Machine-learning estimates, not calculations

K(110)/zircon-type YVO4(110) interface
functional: estimated r²SCAN+rVV10
remark: this method failed a lab check: a work of adhesion's change between two substrates
work of separation: 0.71 J m-2

1T'-MoTe2(001) on top of ZrW2(111)
functional: estimated r²SCAN+rVV10
work of separation: 2.04 J m-2

Ru(0001) on top of YGe3(010)
functional: estimated r²SCAN+rVV10
work of separation: 4.15 J m-2

TiN(001)/V-terminated A15-type V3Si(001) interface
functional: estimated r²SCAN+rVV10
remark: this method has passed no lab check, and failed one on pairs that react
work of separation: 2.79 J m-2

Cu6Sn5(110) on top of Ru2Si(001)
functional: estimated r²SCAN+rVV10
work of separation: 3.03 J m-2

Pnma TiSi(210) on P-3m1 Ta2C(10-10)
functional: estimated r²SCAN+rVV10
work of separation: 4.92 J m-2

In(001) on top of LaPt2(100)
functional: estimated r²SCAN+rVV10
work of separation: 2.29 J m-2

Zr5Al3C(10-10) on top of hexagonal CuAlO2(10-10)
functional: estimated r²SCAN+rVV10
remark: this method failed a lab check: work of separation
work of separation: 1.65 J m-2

Mg(0001) on ZnO(11−20) (wurtzite structure)
functional: estimated r²SCAN+rVV10
remark: this method failed a lab check: a work of adhesion's change between two substrates
work of separation: 1.42 J m-2

P-3m1 NiTe2(0001) on F-43m GaP(111)B
functional: estimated r²SCAN+rVV10
remark: this method failed a lab check: work of separation
work of separation: 0.56 J m-2

Fm-3m PaAs(100) on Pm-3m TmTl(100)
functional: estimated r²SCAN+rVV10
work of separation: 2.15 J m-2

ZrTe(10-10) on top of MoP(10-10)
functional: estimated r²SCAN+rVV10
work of separation: 0.6 J m-2

Zr(0001) on top of trigonal La2O3(0001)
functional: estimated r²SCAN+rVV10
remark: this method failed a lab check: work of separation
work of separation: 1.75 J m-2

YMg(110) on top of ZrN(100)
functional: estimated r²SCAN+rVV10
work of separation: 2.24 J m-2

Hf5Al3N(10-10) on top of Ta(100)
functional: estimated r²SCAN+rVV10
work of separation: 3.89 J m-2

Pm-3n Mo3Ga(110) on Pm-3m TbZn(110)
functional: estimated r²SCAN+rVV10
work of separation: 3.75 J m-2

Ta2C(01-11) on top of ScNiSb(110)
functional: estimated r²SCAN+rVV10
remark: this method failed a lab check: work of separation
work of separation: 2.56 J m-2

P63/mcm Zr5Al3C(10-10) on I4/mmm NbGa3(101)
functional: estimated r²SCAN+rVV10
work of separation: 3.34 J m-2

Ru(10-11) on top of TiSi2(111) (Fddd)
functional: estimated r²SCAN+rVV10
work of separation: 4.64 J m-2

WC(10-10) on top of Ba3V2O8(01-15)
functional: estimated r²SCAN+rVV10
remark: this method failed a lab check: work of separation
work of separation: 0.95 J m-2

CuMnAs(001) on top of In(110)
functional: estimated r²SCAN+rVV10
work of separation: 2.07 J m-2

Cu3Au(100) on top of TmMg(100)
functional: estimated r²SCAN+rVV10
work of separation: 3.31 J m-2

KI(100) on top of RbLuO2(0001)
functional: estimated r²SCAN+rVV10
work of separation: 0.19 J m-2

ErMg(100) on top of ZrRh3(110)
functional: estimated r²SCAN+rVV10
work of separation: 4.4 J m-2